At the ML-r2SCAN+rVV10 level, C4H8Cl2N8Cd in P-1 shows an energy offset between the first and second valence bands of 0.022 eV.

According to ML-r2SCAN+rVV10, Al7Se10 in R32 has an energy offset between the first and second valence bands of 0.003 eV.